Calculated results with some random noise added

## SrTiO3, He(i) in charge state 0, tetragonal
approximate r2SCAN results
diffusion barrier (in all three dimensions): 0.86 eV

## 3C-SiC, +1 state of As_Si with a neighbouring V_Si
approximate HSE06 results
remark: In r2SCAN the search met a form with two or more host atoms on other elements' sites, 2.7 eV under the path's top; The program warned of excitonic_instability at the lowest form or on the highest hop, so an electronic state may not be the lowest; At the highest saddle the closed shell isn't the lowest electronic state; If the spin changes on the way, to 2 unpaired electrons, the barrier in r2SCAN could be as low as 5.59 eV; If the spin changes on the way, to 2 unpaired electrons, the barrier in HSE06 could be as low as 6.25 eV
long-range migration barrier (in all three dimensions): 6.74 eV